formula & space group & method & result \\
\hline
Li₂Zr₂IrO₆ (lithium zirconium iridium oxide) & C2/m & ML-r2SCAN & effective mass (holes) 3.9 m_e \\
B₇H₇N₃ & Pca2₁ & ML-r2SCAN+rVV10 & effective mass (holes) 6.0 m_e \\
MgAlON & P4/mmm & ML-r2SCAN & effective mass (holes) 0.69 m_e \\
In₆IrO₁₂ (indium iridium oxide) & R3̄ & ML-r2SCAN+rVV10 & effective mass (holes) 6.0 m_e \\
BaTh₂Se₅ (barium thorium selenide) & P2₁/c & ML-r2SCAN & effective mass (holes) 0.85 m_e \\
Cu3NbS4 & P-43m & ML-HSE06 with spin-orbit coupling where it matters, averaged at 300 K, over all directions & average effective mass of holes with the HSE06 hybrid functional 0.96 m_e \\
NiIrCl5 & Fddd & ML-r2SCAN+U+rVV10 & effective mass (holes) 2.79 m_e \\
barium tellurite & Pnma & ML-r2SCAN & effective mass (holes) 2.65 m_e \\
CsNa3U2Ti2O12 & P-1 & ML-r2SCAN & effective mass (holes) 4.0 m_e \\
Ca₆Mg₆ZrS₁₄ (calcium magnesium zirconium sulfide) & I4/mcm & ML-r2SCAN+rVV10 & effective mass (holes) 1.19 m_e \\
ordered Na₀.₅Cs₀.₅BeF₃ & P3̄ & ML-r2SCAN & effective mass (holes) 19.7 m_e \\
LiCoBr₂F & Amm2 & ML-r2SCAN+U & effective mass (holes) 1.76 m_e \\
Ba₄Nb₇AsO₂₄ & Imm2 & ML-r2SCAN & effective mass (holes) 4.1 m_e \\
LuCoF₆ (lutetium cobalt fluoride) & P1̄ & ML-r2SCAN+U & effective mass (holes) 12.7 m_e \\
Rb₂KTaSe₄ (rubidium potassium tantalum selenide) & I4̄2m & ML-r2SCAN+rVV10 & effective mass (holes) 1.52 m_e \\
Mg7Zn12Si2Te14As6 & I-4 & ML-r2SCAN & effective mass (holes) 0.67 m_e \\